Machine-learning estimates, not calculations

Within surrogate r2SCAN+rVV10, Ti(0001) on Sc2Si2O7(110) (thortveitite structure) (remark: this method failed a lab check: a work of adhesion's change between two substrates) is found to have a work of separation of 1.9 J/m².